YPaSe4 [C2/m, #12]
functional: ML-r²SCAN+rVV10
electron band mass: 6 m₀